| crystal | symmetry | system | method | remark | result |
|---|---|---|---|---|---|
| Ga0.4375Al0.5625Sb/CdSe0.6875S0.3125 heterojunction, pseudomorphic on GaSb(001) | - | - | ML-HSE06+SOC | this method failed a lab check | barrier height for electrons going from Al0.5625Ga0.4375Sb to CdS0.3125Se0.6875 -1.13 eV |
| 48.1In2O3·28.1SnO2·23.7SiO2 glass | - | - | ML-r2SCAN+rVV10 | a learned potential made the glass | mass density 6.14 g/cm3 |
| FeSi gate on a-ZrO2 | - | - | ML-DFT (r2SCAN) | a learned potential made the glass; this method failed a lab check | effective work function of the metal on the dielectric 4.10 eV |
| LaAuGe2 | #63 | - | ML-DFT (r2SCAN) | - | ρ(300 K) 39.7 μΩ·cm |
| wurtzite-derived Zn3MoN4 | - | Zn(i) migration, ion charge: 2, path: the easiest | ML-HSE06 on a learned potential's paths | - | diffusion barrier 0.31 eV |
| Co4Si5Ni | #194 | - | ML-DFT (r2SCAN) | - | bulk modulus 210 GPa |
| BaHfN2(001)/CuInS2(101) junction | - | - | ML-r2SCAN+rVV10 with HSE06 band edges | - | barrier height for holes going from BaHfN2 to CuInS2 0.68 eV |
| LiCo4Si8 | #221 | - | ML-DFT (r2SCAN) | - | shear modulus 85 GPa |
| Mg3Ag6Se4S2 | #1 | - | ML-r2SCAN+rVV10 | - | shear modulus 14.0 GPa |
| Sr2Zn2As3 | C2/m | Si on As's site | ML-r2SCAN with HSE06 band edges | further charges may be stable | acceptor ionization energy (−/0) 0.06 eV |
| NaTlHfF6 | #163 | - | ML-DFT (r2SCAN) | - | hole mass 1.48 mₑ |
| interface between Ni(001) and corundum-structured In2O3(11−20) | - | - | ML-r2SCAN+rVV10 with HSE06 band edges | - | electron injection barrier -0.47 eV |